orthorhombic GaCd2SbS2 (Cmc21, #36), neutral S vacancy, S-rich; ML-HSE06; energy of formation 2.8 eV
Fe6AlO8 (Fm-3m), neutral Fe vacancy, Fe-rich; ML-r²SCAN; energy of formation 0.6 eV
cubic InAgNi2 (Fm-3m, #225), neutral Ni vacancy, Ni-rich; ML-r²SCAN; energy of formation 0.2 eV
tetragonal Pt3Mn (I4/mmm, #139), neutral Mn vacancy, Mn-rich; ML-r²SCAN; energy of formation 2.7 eV
Sn5Se9 (P-3), neutral Sn vacancy, Sn-rich; ML-r2SCAN+rVV10; energy of formation 1.5 eV
orthorhombic Ni3Ba2RbO7 (Ima2, #46), neutral O vacancy, O-rich; ML-r²SCAN; energy of formation 1.0 eV
orthorhombic FeCeGe (Pmmn, #59), neutral Fe vacancy, Fe-rich; ML-r²SCAN; energy of formation 0.5 eV
Ni3RhZn4 (Pmmm), neutral Rh vacancy, Rh-rich; ML-r²SCAN; energy of formation 1.6 eV
YHf3C4 (P4/mmm), neutral C vacancy, C-rich; ML-r²SCAN; energy of formation -0.1 eV
rhombohedral Sc8PTe4S3 (R-3m, #166), neutral Te vacancy, Te-rich; ML-r2SCAN+rVV10; energy of formation 3.4 eV
rhombohedral Ho2SrTe4 (R-3m, #166), neutral Te vacancy, Te-rich; ML-r2SCAN+rVV10; energy of formation 4.0 eV
monoclinic Ag2SiS3 (P21/c, #14), neutral Si vacancy, Si-rich; ML-r2SCAN+rVV10; energy of formation 3.7 eV
Hf4FeN2 (Cmcm), neutral N vacancy, N-rich; ML-r²SCAN; energy of formation 4.3 eV
tetragonal ReFrO4 (I41/a, #88), neutral O vacancy, O-rich; ML-r2SCAN+rVV10; energy of formation 4.3 eV
tetragonal HfSr2O4 (I4/mmm, #139), neutral Hf vacancy, Hf-rich; ML-r²SCAN; energy of formation 16.1 eV
cubic TaBaO3 (Pm-3m, #221), neutral O vacancy, O-rich; ML-r²SCAN; energy of formation 6.9 eV
hexagonal Te2Au12Ti7 (P-6, #174), neutral Ti vacancy, Ti-rich; ML-r²SCAN; energy of formation 1.4 eV
orthorhombic NbAgO3 (Cmcm, #63), neutral Ag vacancy, Ag-rich; ML-r²SCAN; energy of formation 0.7 eV
rhombohedral NpRh3K3S8 (R-3m, #166), neutral S vacancy, S-rich; ML-HSE06+D3; energy of formation 2.6 eV
tetragonal Ca3NaSiS3 (P-42m, #111), neutral S vacancy, S-rich; ML-r²SCAN; energy of formation 5.0 eV
tetragonal HfMg4Sc (P4/mmm, #123), neutral Mg vacancy, Mg-rich; ML-r²SCAN; energy of formation 1.1 eV
trigonal Th2N2S (P-3m1, #164), neutral S vacancy, S-rich; ML-r²SCAN; energy of formation 5.1 eV
rhombohedral PtSr3KO6 (R-3c, #167), neutral O vacancy, O-rich; ML-r²SCAN; energy of formation 2.2 eV
orthorhombic Ni5SrN3 (Cmcm, #63), neutral Ni vacancy, Ni-rich; ML-r²SCAN; energy of formation 0.7 eV